Q: What does ML-DFT (r2SCAN) give for amorphous Si–W–O–N (27.6 at.% Si, 7.3 at.% W, 41 at.% O and 24.1 at.% N) (remark: a learned potential made the glass)?
A: The static dielectric constant is 7.17.

Task: estimate the ML-r2SCAN+rVV10 result for a Pd(001)/GeO₂(100) (rutile structure) stack (remark: this method failed a lab check).
Answer: work of separation 0.81 J/m^2

Task: estimate the ML-DFT-PBEsol result for Hf₂Sc₃ReOsC₇ [F4̄3m].
Answer: rigidity modulus 150 GPa

Q: What does ML-r2SCAN+rVV10 give for amorphous SiN₀.₁₃₆ (mass density 3.098 g cm⁻³) (remark: a learned potential made the glass)?
A: The Young's modulus of elasticity is 183 GPa.

Q: What does ML-HSE06+SOC give for the In₀.₃₁₂₅Al₀.₆₈₇₅As₀.₃₇₅P₀.₆₂₅/GaAs heterojunction, coherently strained to (001)-oriented InP (remark: this method failed a lab check)?
A: The valence band discontinuity ΔEv (positive if higher in In₀.₃₁₂₅Al₀.₆₈₇₅As₀.₃₇₅P₀.₆₂₅) is -0.61 eV.

Task: estimate the ML-r2SCAN+rVV10 with HSE06 band edges result for the GeSe(001) [Pnma]/InGaSb₂(100) [P4̄m2] [zincblende (110)] heterointerface.
Answer: valence band discontinuity ΔEv (positive if higher in GeSe) -0.37 eV

Q: What does ML-DFT (r2SCAN) give for GaSiO₃ [I4₁/a]?
A: The εs is 6.7.

Q: What does ML-DFT (r2SCAN) give for LaHfF₇ [P2₁] (remark: without LO-TO splitting)?
A: The maximum zone-center phonon frequency (no LO-TO splitting) is 624 cm⁻¹.

Q: What does ML-DFT (r2SCAN) give for MnPd₃Zn₄ [P4/mmm]?
A: The plasma energy is 5.39 eV.

Q: What does ML-DFT (r2SCAN) give for amorphous SiO2/HfO2 with an oxide layer of 50% Ba and 50% Ta (remark: a learned potential made the glass; this method failed a lab check; the HfO2 is largely crystalline)?
A: The threshold voltage shift ΔVth is -0.784 V.

Q: What does ML-r2SCAN with HSE06's shift give for amorphous B46Si30Ba24 oxide (remark: a learned potential made the glass; this method failed a lab check)?
A: The predicted band gap energy by the Tauc method is 6.61 eV.

Task: estimate the ML-r2SCAN+rVV10 with HSE06 band edges result for Im-3m Nb(110) on P42/mnm SnO2(110) (remark: this method failed a lab check).
Answer: n-type barrier height -0.51 eV